Estimates for ideal, clean interfaces

Mg(0001)/W$_{2}$C(101) / ML-predicted r²SCAN+rVV10 (remark: this method has passed no lab check, and failed one on pairs that react) / W$_{sep}$: 2.7 J m⁻²
P6/mmm HfB2(0001) on Pnma TiSi(001) / ML-predicted r²SCAN+rVV10 / W$_{sep}$: 3.9 J m⁻²
CaCl$_{2}$(010) [Pnnm] covered by PtAs$_{2}$(110) [Pa$\bar{3}$] / ML-predicted r²SCAN+rVV10 / W$_{sep}$: 0.7 J m⁻²
C(100) [Fd$\bar{3}$m] covered by LaSF(101) [P4/nmm] / ML-predicted r²SCAN+rVV10 / W$_{sep}$: 1.6 J m⁻²